compound & space group & system & method & surface energy γ [J m-2] \\
\hline
(11$\bar{2}$0)-oriented intermetallic Co$_2$In$_7$ surface & R$\bar{3}$m & - & ML-DFT-LDA & 0.9 \\
hafnium titanium carbide HfTi$_2$C$_3$ & C2/m & (100) surface & ML-r²SCAN & 1.8 \\
(001)-oriented intermetallic ScNb surface & C2/m & - & ML-r²SCAN & 1.3 \\
(110)-oriented Mg2 N4 Si1 Sn1 surface & Pmn2$_1$ & - & ML-r²SCAN & 1.6 \\
(1$\bar{1}$0)-oriented Au3 B1 N20 O56 surface & P$\bar{1}$ & - & ML-r²SCAN+rVV10 & 0.2 \\
(010)-oriented Li3 Ni1 S6 Sr1 Y2 surface & Pmmm & - & ML-r²SCAN+rVV10 & 0.7 \\
(011)-oriented intermetallic YNi$_2$Ga$_6$Ag$_4$ surface & Immm & - & ML-r²SCAN & 1.0 \\
(100)-oriented intermetallic VPd$_6$Zn$_5$ surface & Cmmm & - & ML-r²SCAN & 1.5 \\